# Learned estimates of DFT results for known or invented materials (not first-principles results)

When MoSe2 (0001) covered by Ba3P4 (110) is calculated with ML-r²SCAN+rVV10 (remark: this method failed a lab check), the work of interfacial separation is 0.40 J/m².